Estimates, from a fitted model

For each compound: ML-estimated forbidden gap [eV]; ML-estimated shear modulus [GPa]; ML-estimated room-temperature thermal conductivity [W/(m K)]
Ba2MnSi2S6O | 3.58 20 1.15
PbO0.98S0.02 | 2.17 16 2.56
Cd0.08Be0.92S | 4.16 54 14.9
Zn0.8Ga2.2CuGeB7 | 1.59 90 12.7
CsNi0.98Co0.02Cl3 | 3.41 10 0.92
InAs0.95P0.05 | 0.43 29 12.4
Sr0.999C0.001ClI (Pnma) | 5.77 14 0.74
Ca2Na0.75K0.25IO6 | 3.68 46 1.89
CaSmNO | 2.29 90 3.68
SrNb0.1Ta0.9O2N | 2.15 120 3.65
Ti0.92La0.08Se2O6 | 3.49 24 1.56
ZnO0.75S0.25 | 2.87 40 10.6
Ba2GaNbO6 | 3.68 90 3.63
MnFe3NiO6 | 1.54 58 5.3
Ba0.9Mg0.1Au2S2 | 2.43 12 0.82
Ba2LaInTe5 | 1.43 17 0.56